Surrogate-model predictions

face-centered cubic Al(100) grown on tetragonal SnO2(110); estimated r2SCAN+rVV10 (remark: this method failed a lab check: work of separation); work of separation 2.01 J/m²